Calculated results with some random noise added

- TiO2, +2 state of interstitial Ru atoms, rutile: approximate HSE06 (remark: The test that the top is a first-order saddle didn't settle) long-range migration barrier (along [0 0 1]) 3.07 eV
- CdTe (F-43m), As migration by the interstitial mechanism, zinc-blende, charge +1: approximate HSE06 migration barrier (in all three dimensions) 0.62 eV
- HfSiO4 (I41/amd), Ti_Hf substitution beside Si replacing a Hf atom: approximate HSE06 (remark: Si_Hf–Ti_Hf(-4) may not be converged) ε(-3/-4) above the valence band maximum 6.32 eV
- diamond cubic Si, nearest-neighbour configuration of Bi occupying one Si site and Au on the Si sublattice: approximate HSE06 binding energy of the complex formed via Au_Si(0) + Bi_Si(+1) → Au_Si–Bi_Si(+1) 0.14 eV
- zircon (ZrSiO4), complex of Al on the Si site and La on the Zr site: approximate HSE06 binding energy at E_F = the host's own trapped electron's level -0.47 eV
- 4H-CSi (P6$_3$mc, #186), Si-site vanadium neighboring Si-site Al: approximate HSE06 binding energy (positive if they attract) (Al_Si(-1) + vanadium_Si(-1) → Al_Si–vanadium_Si(-2)) -0.26 eV
- C (Fd-3m), C-site O with an adjacent C vacancy, q = -1, diamond-cubic, unpaired electrons: 3: approximate HSE06 (remark: The lowest form's or the saddle's largest moves, in the smaller cell and then in HSE06, add up to over 0.8 Å, so HSE06's value is less sure; If the spin changes on the way, to 1 unpaired electrons, the barrier in r2SCAN could be as low as 4.81 eV; If the spin changes on the way, to 1 unpaired electrons, the barrier in HSE06 could be as low as 5.16 eV) migration barrier (in all three dimensions) 5.16 eV
- monoclinic HfO2 (P21/c), Ca on Hf's site next to Sr on Hf's site: approximate HSE06 (remark: the host may rearrange around Ca_Hf–Sr_Hf(0); the host may rearrange around Ca_Hf(0); the host may rearrange around Sr_Hf(0)) E_B (neutral) 0.66 eV
- zinc-blende GaSb, nearest-neighbor pair of an antimony vacancy and beryllium at a gallium site: approximate HSE06 (remark: v_Sb can rearrange into a lower defect) energy gain upon Be_Ga(-1) + v_Sb(+1) → Be_Ga–v_Sb(0) 0.61 eV
- bulk 2H-MoS2, vacant Mo site and P substituting for S side by side: approximate HSE06 (remark: P_S–v_Mo(-3) may not be converged; P_S–v_Mo can rearrange into a lower defect) defect-pair binding energy for P_S(-1) + v_Mo(-2) → P_S–v_Mo(-3) -0.12 eV
- Hf0.5Zr0.5O2 in hafnia's polar orthorhombic form, with Hf and Zr in alternate (001) planes, La_Zr-Ta_Hf pair: approximate HSE06 (remark: some electrons of La_Zr–Ta_Hf(-4) may be the host's own; some electrons of Ta_Hf(-3) may be the host's own) binding energy for La_Zr(-1) + Ta_Hf(-3) → La_Zr–Ta_Hf(-4) -0.07 eV
- cubic BN, nearest-neighbor pair of a vacant B site and substitutional Si on the B sublattice: approximate HSE06 binding energy at E_F = mid-gap 2.46 eV
- B4 ZnO, Mg on Zn's site next to interstitial Li: approximate HSE06 binding energy at E_F = the conduction band's bottom -0.25 eV
- wurtzite GaN, Hf(i)(+2): approximate HSE06 (remark: In r2SCAN a form with the displaced host atom further from the guest, or the host further rearranged, lies up to 0.1 eV below the lowest compact form) energy barrier for diffusion (excluding formation) (within the (0 0 1) plane) 2.33 eV
- AlAs, -1 state of the P_As–V_As complex, zinc-blende: approximate HSE06 hopping barrier for long-range diffusion (in all three dimensions) 1.93 eV
- GaP, S(P) diffusing via V(P) with charge +2, zinc-blende: approximate r2SCAN (remark: The guest and the vacancy have formal charges of one sign, so they may repel, and be kept together only by the definition) migration barrier (in all three dimensions) 2.15 eV
- LaAlO3, mobile interstitial Sn in the +4 charge state, rhombohedral: approximate HSE06 (remark: In r2SCAN a form with the displaced host atom further from the guest, or the host further rearranged, lies up to 0.5 eV below the lowest compact form) migration barrier (in all three dimensions) 2.89 eV
- alpha-Al2O3 (R-3c), C_O-Zn_Al pair: approximate HSE06 complex binding energy with E_F at mid-gap 0.24 eV
- diamond-cubic Ge, vacancy of Ge next to a vacancy of Ge: approximate HSE06 energy gain upon v_Ge(-1) + v_Ge(-1) → v_Ge–v_Ge(-2) 1.34 eV
- rock-salt MgO, substitutional N on the O site as a nearest neighbour of Al on the Mg sublattice: approximate HSE06 defect-pair binding energy for Al_Mg(+1) + N_O(0) → Al_Mg–N_O(+1) 0.34 eV
- InGaZnO4 (P2/m), Si_Ga-V_In complex, an ordered alloy: approximate HSE06 (remark: Si_Ga–v_In(+2) can rearrange into a lower defect; the host may rearrange around Si_Ga–v_In(+2); a lower state of Si_Ga–v_In(+2) may be missing; Si_Ga–v_In can rearrange into a lower defect; the host may rearrange around v_In(0)) binding energy (positive if they attract) (Si_Ga(+1) + v_In(0) + h⁺ → Si_Ga–v_In(+2)) 0.72 eV
- β-Ga2O3, S on O's site next to Sn on Ga's site: approximate HSE06 neutral-state association energy 0.08 eV
- fluorite-type NiSi2, C interstitial: approximate r2SCAN rate-limiting migration barrier (in all three dimensions) 0.63 eV
- cubic Sc2O3 (Ia-3), Zr occupying one Sc site in the first coordination shell of a single H interstitial: approximate HSE06 stabilization energy of the pair in Zr_Sc(+1) + H_i(+1) → Zr_Sc–H_i(+2) -0.22 eV
- tetragonal SrTiO3 (I4/mcm), nearest-neighbor pair of a Mg_Ti substitution and F at an O site: approximate HSE06 (remark: sensitive to the host's soft mode; the perfect host can distort, which the reference lacks) energy released by the reaction F_O(+1) + Mg_Ti(-2) → F_O–Mg_Ti(-1) -0.03 eV
- zinc-blende ZnSe, Au_int, q = +1: approximate HSE06 rate-limiting migration barrier (in all three dimensions) 0.05 eV
- ZnTe (F-43m), diffusing Sb interstitials, q = +1, zinc-blende: approximate HSE06 diffusion barrier (in all three dimensions) 0.64 eV
- Si2N2O (Cmc21), V_N vacancy: approximate HSE06 (remark: v_N(+3) can rearrange into a lower defect; v_N can rearrange into a lower defect) CBM-referenced depth of ε(+3/+1) 5.79 eV
- zinc-blende GaAs, nearest-neighbor pair of interstitial Li and substitutional Si on the As sublattice: approximate HSE06 neutral-state association energy 1.22 eV
- In2O3 (Ia-3), interstitial Si in the +4 charge state, bixbyite: approximate HSE06 migration barrier (in all three dimensions) 2.5 eV
- zinc-blende SiGe, C_Si-C_Si pair, an ordered alloy: approximate HSE06 (remark: C_Si–C_Si can rearrange into a lower defect; C_Si(0) can rearrange into a lower defect) E_B (neutral) 0.36 eV
- ZrO2 (P21/c), diffusing Li interstitials carrying total charge +1, monoclinic: approximate r2SCAN migration barrier (within the (1 0 0) plane) 1.64 eV